Surrogate-model predictions

[ML-predicted HSE06 hybrid DFT] β-Si3N4 [P63/m], Sn on Si's site next to a vacancy of N: binding energy (positive if they attract) (Sn_Si(0) + v_N(+1) → Sn_Si–v_N(+1)) = 1.68 eV
[estimated HSE06 hybrid DFT] ceria (CeO2), Fe on Ce's site next to Ge on Ce's site: binding energy (positive if they attract) (between neutral defects) = 0.33 eV
[ML-predicted HSE06 hybrid DFT] zinc-blende ZnSe [F-43m], S on Se's site next to interstitial Cu: binding energy (positive if they attract) (between neutral defects) = 0.17 eV
[surrogate HSE06 hybrid DFT] indium gallium zinc oxide [P2/m, monoclinic], Br(O)-P(Zn) complex, ordered alloy phase (remark: shallow levels aren't counted): transition level above valence band (+4/+2) = 1.83 eV